Surrogate-model predictions

{"compound": "monoclinic HfO2", "space_group": "P21/c", "system": "interstitial H next to interstitial Li", "method": "surrogate HSE06", "remark": "shallow levels aren't counted", "E(+2/0) − E_VBM [eV]": 3.71}